The following values are all machine-learning estimates of the named functional's results, rather than calculations or measurements. Some random noise has been added.

With the ML-HSE06 functional, the defect-defect binding energy for substitutional Te on the O site with vanadium at a site normally held by Al as its nearest neighbour in θ-Al2O3 (remark: all defects neutral) works out to about -0.7 eV.
If you need the relaxed separation work for the Au(001)-on-LiTaO3(10-10) (lithium niobate structure) interface carrying 1.3e15 Al atoms per square centimetre (remark: this method failed a lab check: a work of adhesion's change between two substrates), ML-r2SCAN+rVV10 gives 1.8 J/m².
Checked the ML-r2SCAN relaxed interfacial work of separation for the In(101)/SiO2(101) (α-cristobalite structure) stack with 1.2e15 F atoms per square centimetre between the layers (remark: not checked against measurements) and got about 0.1 J/m2.
Q: What is the ML-HSE06 pair binding energy (neutral charge states, negative if unbound) for the first-neighbour pair formed by one Ag atom in an interstitial position and the Li_Si substitutional defect in SiGe (F-43m)? A: 3.2 eV.
ML-HSE06 predicts the pair dissociation energy (energy needed to split the neutral pair into isolated neutral defects) for the first-neighbour pair formed by Ag occupying one In site and substitutional Be on the In site in InGaAs2 (P-4m2) to be 0.50 eV.
The table lists the ML-r2SCAN minimum segregation energy (interface minus semiconductor interior, at the most favourable site) for the Mo_i defect sitting between the OsO2 (relaxed from COD 9007542) film and the SiGe(001) surface (remark: an idealized interface) as about -1.23 eV.
Turning to the first-neighbour pair formed by the W_Si substitutional defect and one Sb atom in place of a host O atom in hafnon, HfSiO4, the ML-HSE06 neutral binding energy (referenced to the two isolated neutral defects, positive if pairing is favoured) amounts to 1.5 eV.
We report the ML-r2SCAN work of separation for an overlayer of In(101) on SrO(001) (rock salt structure) with an amount of B equivalent to 0.38 ML at the buried interface (remark: not checked against measurements) as about 0.81 J/m2.
Question: For the H-on-N substitution directly beside the H_N substitutional defect in BN (F-43m), what is the neutral-state binding energy in ML-HSE06? Answer: 0.3 eV.
For reference, the ML-HSE06 incremental interstitial binding energy for Pt at an interstitial site attached to a dopant-vacancy complex of composition B3V in germanium (remark: all defects neutral) is 4.09 eV.
